Estimates, from a fitted model

Columns: ML-estimated relative permittivity; ML-estimated thermal conductivity [W/(m K)]; ML-estimated volume per atom [Å³]
Fe2S3 16.9 5.1 15.86
BaEr2PbO5 26.8 1.46 15.70
Ba2Yb0.8Eu0.2NbCe0.018O6.036 35.2 2.76 14.89
Na0.97K0.03Cl 5.7 4.86 22.7
CaY2PbO6 16.4 2.80 13.75
NiP0.2C0.8O3 7.2 4.24 9.74
Ti0.25Zr0.23La0.02Hf0.25Sn0.25O2 29.2 2.81 11.64
Rb3Nb5O14 35.6 1.62 15.31